Approximate values from a learned model.

At the ML-HSE06 level, Cu2Sc2USe6 (#12) shows a predicted band gap Eg of 1.59 eV.
At the ML-HSE06 level, Li2CdGeO4 (#62) shows a predicted band gap Eg of 4.14 eV.
At the ML-DD-r²SCANH with spin-orbit coupling level, Sn2SiO6 (#136) shows a predicted band gap Eg of 4.90 eV.
According to ML-HSE06, KSrVSeO5 (#62) has a predicted band gap Eg of 4.17 eV.
At the ML-HSE06 level, SmTm9Ir2Pt2Sn7Ge2ZnO42 (C2/m) (remark: 4f levels left out) shows a predicted band gap Eg of 2.10 eV.
According to ML-HSE06, Ca3BN3 (#123) has a predicted band gap Eg of 1.27 eV.
According to ML-HSE06, Ce3EuO4Cl4 (#25) has a predicted band gap Eg of 0.49 eV.
At the ML-HSE06 with spin-orbit coupling level, Zn4Se3O (#123) shows a predicted band gap Eg of 0.99 eV.
According to ML-HSE06, Ag2InAlO4 (#7) has a predicted band gap Eg of 1.68 eV.
According to ML-HSE06, CoHf3S6 (#148) has a predicted band gap Eg of 0.00 eV.
At the ML-HSE06 level, Ba5Sb3F (#140) shows a predicted band gap Eg of 1.06 eV.
At the ML-HSE06 level, Cd3GeSe4 (P2/c) shows a predicted band gap Eg of 0.95 eV.
At the ML-HSE06 level, CoH6C9N6O2 (#12) shows a predicted band gap Eg of 3.58 eV.
At the ML-HSE06 level, Cs7RbEr2I6Br8 (#3) (remark: 4f levels left out) shows a predicted band gap Eg of 4.93 eV.
According to ML-HSEsol, NaAg2SbS4 (P-1) has a predicted band gap Eg of 1.62 eV.
At the ML-HSE06 level, NaTmS2 (#166) (remark: 4f levels left out) shows a predicted band gap Eg of 3.27 eV.
At the ML-GW (G₀W₀@r²SCAN) level, Na2Li6PtO6 (#148) shows a predicted band gap Eg of 4.69 eV.
According to ML-HSE06, C20H16N6O8S2 (#2) has a predicted band gap Eg of 2.53 eV.
According to ML-HSE06, MgHgRu2Br12 (Pm-3) has a predicted band gap Eg of 1.37 eV.
At the ML-HSE06 level, Tb4BeP2H4I2Cl2 (P-3m1) (remark: 4f levels left out) shows a predicted band gap Eg of 1.93 eV.
According to ML-HSE06, Sn(VO4)F (Pnma) has a predicted band gap Eg of 4.57 eV.
At the ML-HSE06+D3 level, GeO (#62) shows a predicted band gap Eg of 2.49 eV.
At the ML-HSE06 level, Na2Zn5As4 (Cmcm) shows a predicted band gap Eg of 0.88 eV.
At the ML-HSE06 level, Cu4CoBr6F (#8) shows a predicted band gap Eg of 0.10 eV.